Surrogate-model predictions

formula	symmetry	case	method	result
zinc-blende BAs	-	Cd substituting for B as a nearest neighbour of C substituting for As	ML-HSE06	charge-conserving binding energy for C_As(-1) + Cd_B(+1) → C_As–Cd_B(0) 1.32 eV
bulk 2H-WSe2	-	C on the Se site beside Al substituting for W	ML-estimated HSE06	energy lowering upon pairing, Al_W(-1) + C_Se(-1) → Al_W–C_Se(-2) 0.07 eV
2H-AlN	-	Sn on the Al site paired with an extra, interstitial Ni atom	ML-HSE06	E_B (neutral) 0.67 eV
zinc-blende SiGe	-	C on Ge's site next to P on Ge's site, an ordered alloy	ML-predicted HSE06	stabilization energy of the pair in C_Ge(0) + P_Ge(+1) + e⁻ → C_Ge–P_Ge(0) -0.05 eV
β-Si3N4	-	nearest-neighbour configuration of Ba on the Si sublattice and one Fe atom in place of a host Si atom	ML-predicted HSE06	complex binding energy for total charge -1 0.86 eV
α-Al2O3	-	Ti on Al's site next to interstitial K	ML-HSE06	E_B (neutral) 2.75 eV
2H-MoS2	P63/mmc	N on S's site next to a vacancy of Mo	surrogate HSE06	stabilization energy of the pair in N_S(-1) + v_Mo(-1) → N_S–v_Mo(-2) -0.14 eV
alpha-quartz GeO2	P3121	interstitial Cl beside Ga substituting for Ge	surrogate HSE06	fixed-charge binding energy (q = -1) 0.59 eV
cubic C	No. 227	vanadium on a lattice site complexed with an interstitial manganese atom	estimated HSE	pairing energy for vanadium_C^{+} + Mn_i^{+} ⇌ (vanadium_C-Mn_i)^{2+} (isolated defects minus complex) 1.21 eV
polar orthorhombic HfO2	-	Sc at a site normally held by Hf in the first coordination shell of the Si-on-Hf substitution	ML-HSE06	complex binding energy with E_F at the conduction band's bottom -0.11 eV
Hf0.5Zr0.5O2 in hafnia's polar orthorhombic form, with Hf and Zr in alternate (001) planes	-	Sr_Hf-O_i complex	surrogate HSE06	binding energy for E_F pinned at the host's own trapped hole's level 0.72 eV
α-quartz SiO2	P3221	Be_Si-O_i pair	ML-predicted HSE06	binding energy evaluated at the valence band's top 2.66 eV
bixbyite In2O3	Ia-3	K_In substitutional defect and Hf at a site normally held by In on neighbouring sites	surrogate HSE06	neutral complex dissociation energy 2.37 eV
zinc-blende InP	-	H_i interstitial beside a Ti_In substitution	ML-predicted HSE06	binding energy, neutral complex from neutral partners 0.59 eV
cubic BN	-	P_B-H_i complex	surrogate HSE06	complex binding energy for total charge +3 -1.27 eV
InGaZnO4	P2/m	substitutional Mg on the Zn sublattice next to Si in place of one In atom, an ordered alloy	ML-estimated HSE06	binding energy (positive if they attract) (between neutral defects) 0.08 eV
4H-SiC	P63mc	nearest-neighbor pair of a carbon interstitial and ruthenium in place of one carbon atom	ML-HSE06	pair binding energy (Ru_C(-1) + C_i(-1) → Ru_C–C_i(-2)) 2.32 eV
zinc-blende GaAs	-	S on As's site next to Sr on Ga's site	ML-estimated HSE06	reaction energy gain for S_As(+1) + Sr_Ga(-1) → S_As–Sr_Ga(0) 0.88 eV
zincite (ZnO)	-	I at a site normally held by O immediately neighbouring substitutional As on the O site	ML-predicted HSE06	energy released by the reaction As_O(-1) + I_O(+1) → As_O–I_O(0) 0.55 eV
fluorite CeO2	-	extra H atom between lattice sites with one Na atom in place of a host Ce atom as its nearest neighbour	surrogate HSE06	charge-conserving binding energy for Na_Ce(0) + H_i(+1) → Na_Ce–H_i(+1) 0.64 eV
beta-Ga2O3	C2/m	complex of the Ag_Ga substitutional defect and a vacancy left by a missing Ga atom at nearest-neighbour separation	ML-estimated HSE06	binding energy for E_F pinned at mid-gap 0.51 eV
wurtzite GaN	P63mc	complex of S on the N sublattice and the V_Ga defect at nearest-neighbour separation	ML-HSE06	binding energy, neutral complex from neutral partners 4.02 eV
rutile TiO2	-	nearest-neighbour pair of the Ca_Ti substitutional defect and a single Si atom replacing Ti	ML-predicted HSE06	association energy for Ca_Ti(-2) + Si_Ti(0) → Ca_Ti–Si_Ti(-2) 0.19 eV
zircon-type ZrSiO4	-	Na at the Zr position next to vanadium in an interstitial position	surrogate HSE06	binding energy (isolated defects minus complex) for Na_{Zr}^{2-} + vanadium_{i}^{3+} -> (Na_{Zr}-vanadium_{i})^{+} 3.61 eV